Estimated by a model fitted to DFT

beta-trisilicon tetranitride [P6₃/m], tellurium dopant on a nitrogen site complexed with a hafnium dopant on a silicon site (Te_N–Hf_Si)
functional: ML-HSE06
binding energy of the complex (energy released on pairing) for neutral pair from neutral constituents: 1.58 eV

rutile (titanium(IV) oxide), interstitial nitrogen complexed with a nitrogen dopant on an oxygen site (Nᵢ–N_O)
functional: ML-predicted HSE06
binding energy of the complex (energy released on pairing) for N_O⁻ + Nᵢ⁺ -> (N_O–Nᵢ)⁰: 0.74 eV

alpha-quartz silicon(IV) oxide [P3₂21], gallium dopant on a silicon site complexed with a beryllium dopant on a silicon site (Ga_Si–Be_Si)
functional: ML-HSE06
binding energy of the complex (energy released on pairing) for Be_Si²⁻ + Ga_Si⁻ -> (Be_Si–Ga_Si)³⁻: -2.01 eV

CdTe (cadmium(II) telluride), zirconium dopant on a cadmium site complexed with a hafnium dopant on a cadmium site (Zr_Cd–Hf_Cd)
functional: ML-estimated HSE06
binding energy of the complex (energy released on pairing) for Hf_Cd²⁺ + Zr_Cd²⁺ -> (Hf_Cd–Zr_Cd)⁴⁺: -1.02 eV